intermetallic MnPt9Zn2 (P4/mmm) by ML-r²SCAN => volume-normalized absorption cross section of a small nanosphere in water (700–1350 nm) 3.87 μm²/μm³